Machine-learning estimates for real and hypothetical materials

When amorphous Si–Sr–O–N (27.5 at.% Si, 16.2 at.% Sr, 26.5 at.% O and 29.8 at.% N) is calculated with ML-r2SCAN meta-GGA (remark: a learned potential made the glass), the ε(0) is 10.4.

When LiSiB (space group P63mc, #186) is calculated with ML-HSE06 hybrid DFT, the estimated E_g is 1.06 eV.

We ran ML-r2SCAN+rVV10 on P63mc CdS(10-10) on Pnna GeAsSe(001) (remark: this method failed a lab check) and found that its work of interfacial separation is 0.30 J/m2.

When LaSc4Pd5 (space group P4/mmm, #123) is calculated with ML-r2SCAN meta-GGA, the free-carrier plasma frequency is 4.98 eV.

We ran ML-HSE06 hybrid DFT on the (101) surface of CdBeSe2 (space group I-42d) (from the bulk band edges) and found that its valence band maximum below the vacuum level is 6.43 eV.

When amorphous Si–B–Al–O (20.8 at.% Si, 13.6 at.% B, 1.4 at.% Al and 64.2 at.% O) is calculated with ML-r2SCAN meta-GGA (remark: a learned potential made the glass), the ε(0) is 3.69.

When the interface of ZnO with AlxGa1−xN (x = 0.75) on GaN(10−10) is calculated with ML-HSE06 + SOC (remark: this method failed a lab check), the valence band offset E_v(first layer) − E_v(second layer) is 0.50 eV.

When the 6H-SiC (0001)/Ni5Ga3 interface is calculated with ML-r2SCAN with HSE06 band edges (remark: this method failed a lab check), the Schottky barrier Φ_n is 1.12 eV.